Surrogate-model predictions

At the surrogate r2SCAN+rVV10 level, R-3 Mo3Te4(10-11) on I222 Ag2BaSnS4(001) (remark: this method failed a lab check: work of separation) shows a work of separation of 0.61 J/m^2.
According to surrogate r2SCAN+rVV10, Fm-3m ScS(100) on P-3c1 Mg4Ta2O9(0001) (remark: this method failed a lab check: work of separation) has a work of separation of 0.55 J/m^2.
At the surrogate r2SCAN+rVV10 level, P63/mmc Ta2GaC(0001) on Pm-3m ZrRu(110) shows a work of separation of 5.06 J/m^2.
At the surrogate r2SCAN+rVV10 level, Im-3m Ta(110) on Fm-3m PbSe(111) (remark: this method failed a lab check: work of separation) shows a work of separation of 2.55 J/m^2.
According to surrogate r2SCAN+rVV10, L21 Co2FeAl (110) on top of tetragonal CuGaSe2 (103) (remark: this method failed a lab check: work of separation) has a work of separation of 1.83 J/m^2.
According to surrogate r2SCAN+rVV10, hexagonal ScB2 (10-11) on top of orthorhombic BaAg2 (112) has a work of separation of 1.74 J/m^2.
At the surrogate r2SCAN+rVV10 level, orthorhombic Gd3NbO7 (100) on top of orthorhombic Y3TaO7 (100) shows a work of separation of 2.17 J/m^2.
At the surrogate r2SCAN+rVV10 level, P6222 NbGe2(0001) on F-43m BAs(110) (remark: this method failed a lab check: work of separation) shows a work of separation of 1.89 J/m^2.
At the surrogate r2SCAN+rVV10 level, orthorhombic PdSi (101) on top of orthorhombic Cs2Se3 (110) (remark: this method failed a lab check: work of separation) shows a work of separation of 0.82 J/m^2.
According to surrogate r2SCAN+rVV10, bcc K (100) on top of cubic YPt3 (100) has a work of separation of 1.75 J/m^2.
According to surrogate r2SCAN+rVV10, hexagonal Hf5Ge3 (10-10) on top of C15 ZrW2 (110) has a work of separation of 6.15 J/m^2.
At the surrogate r2SCAN+rVV10 level, Pnnm Pd2B(101) on Pmmn Cu3Ge(100) shows a work of separation of 2.5 J/m^2.